All values below are estimates from a machine-learned model of what the named method would give, not calculations or measurements. Some random noise has been added.

Modelling In(101) on rock salt-type TiN(110) with F impurities at 1.3e15 cm⁻² trapped beneath the film (remark: not checked against measurements) with estimated r2SCAN, one finds that the relaxed work of adhesion is about 0.3 J/m2.
For an overlayer of Al3Sc(111) on WSi2(001) (molybdenum disilicide structure) with 4.9e14 atoms/cm² of C at the buried interface (remark: not checked against measurements), the estimated r2SCAN film-substrate work of separation (including relaxation, with the impurity remaining on the surface where it is more stable) is 2.0 J/m2.
For the Nb(110)/Pb-ended tetragonal perovskite-type PbTiO3(100) junction incorporating 9.2e14 atoms/cm² of O (remark: not checked against measurements), we find the estimated r2SCAN relaxed adhesion energy (work per area to split the interface, minimized over which surface keeps the impurity) to be about 0.27 J/m2.
For the incremental interstitial binding energy of the Au interstitial added to a dopant-vacancy complex of composition In3V in germanium (remark: all defects neutral), estimated HSE06 yields 3.1 eV.
With estimated r2SCAN, the dopant segregation energy for a single Sb atom replacing Si at the junction of ScRh and SiGe(110) (remark: an idealized interface) is -1.0 eV.
For the energy of segregation (dopant at the optimal interface site minus dopant in the semiconductor) of Mo at an interstitial site at the interface that Si(001) forms with Ir (remark: an idealized interface), estimated r2SCAN yields -2.2 eV.
Estimated r2SCAN puts the dopant segregation energy for a substitutional Mg atom placed at the Y5Ge3-on-Si(111) interface (remark: an idealized interface) at -2.02 eV.
The pair binding strength (energy by which the neutral pair lies below its separate neutral constituents) for the 1NN complex of S at an interstitial site with the O_i defect in In2O3 (Ia-3), according to estimated HSE06, is about 3.40 eV.
For the AgMg(110)/Mg-ended aluminium diboride-type MgB2(0001) stack with an amount of S equivalent to 1/2 ML between the layers (remark: not checked against measurements), the separation energy per unit area (after relaxation, impurity kept on the side that minimizes the energy) expected from estimated r2SCAN is about 1.0 J/m2.
Modelling one P atom in place of a host C atom paired with substitutional Sn on the Si site at nearest-neighbour distance in 4H-SiC with estimated HSE06, one finds that the neutral binding energy (referenced to the two isolated neutral defects, positive if pairing is favoured) is 0.87 eV.
In this work, the work of adhesion (energy per area to part the interface into relaxed surfaces, leaving the impurity where the energy is lower) for C49-type TiSi2(010) coated with CuAu(101), with Cl at an areal density of 5.6 nm^-2 at the boundary (remark: this method has passed no lab check, and failed one on pairs that react) at the estimated r2SCAN+rVV10 level is 0.82 J/m2.
Result for an extra Ag atom between lattice sites adjacent to the Cu_i defect in La2O3 (remark: all defects neutral), estimated HSE06 level, defect-pair binding energy: 0.8 eV.
Within estimated HSE06, the defect binding energy (pair and separate parts all uncharged, positive means bound) for a single B adatom next to a single B adatom in monolayer MoTe2 comes to -0.1 eV.
[estimated HSE06] The association energy (energy released on pairing, with all species neutral) for the Be_Si substitutional defect with C at an interstitial site as its nearest neighbour in Si (Fd-3m) is about 2.46 eV.
If estimated HSE06 is used for a pair of adjacent defects in 4H-SiC comprising Pd at an interstitial site and Re at a site normally held by Si, the resulting pairing energy (isolated neutral defects minus neutral pair, positive if bound) is 3.1 eV.
As for the amorphous La0.9Ga0.1O1.5/SiGe(001) interface with Mn at an interstitial site (remark: an idealized interface; a learned potential made the glass), the bulk-to-interface transfer energy (dopant energy at the best interface site minus that in the semiconductor) with estimated r2SCAN comes out at 0.0 eV.
According to estimated r2SCAN+rVV10, the relaxed film-substrate work of separation for a film of TiN(001) on Ta2C(01-12) (anti-CdI2 structure) with Mg at a coverage of 1/3 ML at the interface (remark: this method has passed no lab check, and failed one on pairs that react) equals 1.3 J/m².
